ML-r2SCAN+rVV10 with HSE06 band edges predicts that V on W's site in W2SeS3 (space group Pm) (remark: further charges may be stable) has an acceptor ionization energy (1−/0) of 0.08 eV.

ML-HSE06 + SOC predicts that a GaSb/Zn0.875Cd0.125S0.125Te0.875 heterostructure, coherently strained to (001)-oriented GaAs (remark: this method failed a lab check) has a conduction band lineup (Zn0.875Cd0.125S0.125Te0.875 measured from GaSb) of 0.21 eV.

ML-DFT-r2SCAN gives a-Co74Hf14Au12 (remark: a learned potential made the glass) a per-atom formation energy of 0.01 eV/atom.

ML-RPBE predicts that a hexagonal MgRu2(10-12) slab (space group #194) has a RPBE ΔE_ads(*H) of -0.57 eV.

ML-r2SCAN and HSE06 predicts that monoclinic Na2ZrF7 (space group #15) has an optical dielectric constant of 2.38.

ML-r2SCAN+rVV10 gives melt-quenched amorphous Ge27As12Te36Se25 (remark: a learned potential made the glass) an elastic modulus of 20.0 GPa.

ML-RPBE predicts that the (001) surface of Ti7B4N4 (space group Immm) has a RPBE ΔE_ads(*N) of -0.03 eV.

ML-DFT-r2SCAN predicts that Y2MoS6 (space group I41/acd) has a r2SCAN-BTE orientationally averaged lattice thermal conductivity at room temperature in the isotopically pure limit of 1.47 W/(m·K).